Task: estimate the ML-r2SCAN+rVV10 result for amorphous Hf53Ta47 oxide (remark: a learned potential made the glass).
Answer: Young's modulus E 121 GPa

Task: estimate the ML-HSE06 result for a (105)-oriented Al₂CuLiS₄ surface [I4̄] (from the bulk band edges).
Answer: E_vac − E_VBM 6.49 eV